Estimated by a model fitted to DFT

Calculations on Nb (100)/ScB2 (0001) with surrogate r²SCAN+rVV10 yield a work of separation of 7.07 J/m².